Estimates for ideal, clean interfaces

Task: estimate the estimated r2SCAN+rVV10 result for the hexagonal NbAu2 (10-10)/cubic NbRh3 (111) interface.
Answer: ideal work of separation 5.17 J m-2

Task: estimate the estimated r2SCAN+rVV10 result for Fm-3m Ca(110) on Pmc21 AlInN2(110) [wurtzite (10-10)] (remark: this method failed a lab check: work of separation).
Answer: ideal work of separation 2.37 J m-2

Task: estimate the estimated r2SCAN+rVV10 result for the Pd (001)/rhombohedral perovskite-type LaAlO3 (10−10) interface (remark: this method failed a lab check: a work of adhesion's change between two substrates).
Answer: ideal work of separation 1.24 J m-2

Task: estimate the estimated r2SCAN+rVV10 result for the hexagonal Ti2GaN (0001)/hexagonal Ti2InN (0001) interface.
Answer: ideal work of separation 5.1 J m-2

Q: What does estimated r2SCAN+rVV10 give for I41md NbP(001) on Pna21 MgGeN2(100) (remark: this method failed a lab check: work of separation)?
A: The ideal work of separation is 3.03 J m-2.

Q: What does estimated r2SCAN+rVV10 give for Pm-3m FeNi3(111) on F-43m GaSb(111)A (remark: this method failed a lab check: work of separation)?
A: The ideal work of separation is 2.29 J m-2.

Q: What does estimated r2SCAN+rVV10 give for the hexagonal Tm (10-11)/tetragonal V3S (110) interface?
A: The ideal work of separation is 2.91 J m-2.

Q: What does estimated r2SCAN+rVV10 give for the tetragonal CoPt (100)/cubic ZnS (111)B interface (remark: this method failed a lab check: work of separation)?
A: The ideal work of separation is 1.75 J m-2.

Task: estimate the estimated r2SCAN+rVV10 result for P63/mmc Lu(0001) on Pm-3m CsPbCl3(100) (remark: this method failed a lab check: work of separation).
Answer: ideal work of separation 2.43 J m-2

Q: What does estimated r2SCAN+rVV10 give for the hexagonal Nb3Te4 (10-10)/cubic HoTl (100) interface?
A: The ideal work of separation is 2.18 J m-2.

Task: estimate the estimated r2SCAN+rVV10 result for the cubic Co2MnSi (110)/cubic NaCl (110) interface (remark: this method failed a lab check: work of separation).
Answer: ideal work of separation 0.65 J m-2

Task: estimate the estimated r2SCAN+rVV10 result for Cmcm V2B3(010) on Cmcm CaTi2O4(001).
Answer: ideal work of separation 3.06 J m-2

Task: estimate the estimated r2SCAN+rVV10 result for P63/mmc Tb(10-10) on P6/mmm BaAg5(10-10).
Answer: ideal work of separation 2.28 J m-2

Task: estimate the estimated r2SCAN+rVV10 result for the orthorhombic BiGaO3 (001)/monoclinic ZnV2O6 (201) interface.
Answer: ideal work of separation 0.88 J m-2

Q: What does estimated r2SCAN+rVV10 give for I4/m Ba2CaWO6(001) on Fm-3m CsF(100)?
A: The ideal work of separation is 1.33 J m-2.

Q: What does estimated r2SCAN+rVV10 give for Pm-3m Sr3SnO(110) on P42/m PdS(101) (remark: this method failed a lab check: work of separation)?
A: The ideal work of separation is 2.08 J m-2.